{"compound": "Li2O8TeTi3", "space_group": "C2/m", "method": "ML-r2SCAN+U shifted to the HSE06 gap", "refractive index n (λ → ∞)": 2.2}
{"compound": "MgHg2CdF8", "space_group": "P21", "method": "ML-r2SCAN+U shifted to the HSE06 gap", "refractive index n (λ → ∞)": 1.6}
{"compound": "CrLuMo2O8", "space_group": "P2/c", "method": "ML-r2SCAN+U shifted to the HSE06 gap", "refractive index n (λ → ∞)": 2.5}
{"compound": "Br8ScSr2Tl", "space_group": "P2/m", "method": "ML-r2SCAN+rVV10 shifted to the HSE06 gap", "refractive index n (λ → ∞)": 1.9}